Estimates for ideal, clean interfaces

With ML-r2SCAN+rVV10, we obtain for orthorhombic Pd7Se4(100) on a B2 YAg(110) substrate a work per unit area to separate the interface into two free surfaces of 3.18 J m⁻².